Machine-learning estimates, not calculations

Formula  Method  Remark  Interfacial work of separation [J/m²]
F-43m GaAs(100) on I41/amd BaCu2O2(001)  surrogate r2SCAN+rVV10  -  1.67
Cs2PbCl6(100)/La2Sn2O7(100) interface  surrogate r2SCAN+rVV10  -  0.61
Lu2WO6(101)/GaP(110) interface  surrogate r2SCAN+rVV10  -  0.93
Im-3m Ir3Ge7(100) on P42/ncm AuBr(001)  surrogate r2SCAN+rVV10  this method failed a lab check: work of separation  0.52
YCu5(10-10)/PdHg(101) interface  surrogate r2SCAN+rVV10  -  2.61
LaOBr(001)/KPrTe2(10-14) interface  surrogate r2SCAN+rVV10  -  0.26
SrUO4(01-12)/Y2Si2O7(110) interface  surrogate r2SCAN+rVV10  -  1.35
TiAl3(101)/CdBr2(0001) interface  surrogate r2SCAN+rVV10  this method failed a lab check: work of separation  0.38
P63/mmc Zr(10-10) on Im-3m W(100)  surrogate r2SCAN+rVV10  -  5.54
WSi2(001)/Pr2O2Se(01-11) interface  surrogate r2SCAN+rVV10  this method failed a lab check: work of separation  1.45
Ca(111)–α-silicon nitride-structured Si3N4(10−10) interface  surrogate r2SCAN+rVV10  this method failed its lab check  2.81
P-421c Pd4Se(001) on R-3m NaInSe2(10-14)  surrogate r2SCAN+rVV10  this method failed a lab check: work of separation  1.47